Surrogate-model predictions

| Compound | Symmetry | Case | Functional | Result |
|---|---|---|---|---|
| InGaZnO4 | P2/m | Ti_Ga substitutional defect and Sc occupying one Zn site on neighbouring sites, an ordered alloy | estimated HSE06 | complex binding energy for total charge +2 -0.21 eV |
| α-quartz SiO2 | P3221 | N on O's site next to Te on O's site | estimated HSE06 | pair binding energy at total charge -1 0.37 eV |
| wurtzite AlN | - | P on Al's site next to Se on N's site | ML-HSE06 | binding energy of the pair in charge state +1 1.2 eV |
| zinc-blende CdTe | - | one Nb atom in place of a host Cd atom next to one As atom in place of a host Te atom | estimated HSE06 | binding energy for E_F pinned at the valence band's top 0.18 eV |